A fitted model's guesses for materials that may not exist.

compound, method, remark, result
amorphous Hf62Mo29La9 oxide, ML-DFT-r2SCAN, a learned potential made the glass, low-frequency dielectric constant 18
AlGaAs (Al fraction 0.75)–GaAsP (P fraction 0.875) heterointerface on a (001) AlP substrate, ML-HSE06 with spin–orbit coupling, this method failed a lab check, barrier height for electrons going from Al0.75Ga0.25As to GaAs0.125P0.875 0.3 eV